Estimates, from a fitted model

Columns: ML-estimated thermal conductivity [W m⁻¹ K⁻¹]; ML-estimated melting point [K]; ML-estimated enthalpy of formation ΔH_f [eV/atom]
Rb3GaBAs3 is 1.29, 930, -0.41
monoclinic K6Tl2Bi3 [C2/c] is 0.73, 790, -0.42
TeS is 1.91, 590, 0.00
YbSbRh is 7.0, 1700, -1.0
Ce0.99V0.01Mg0.8Sb2 is 1.28, 1600, -0.9
K2MnO3 is 2.13, 1300, -1.9
Sr0.15Ba2.85Si2As4 is 1.37, 1500, -1.0
cubic LuNi0.84Mn0.16As [F-43m] is 3.30, 1600, -1.0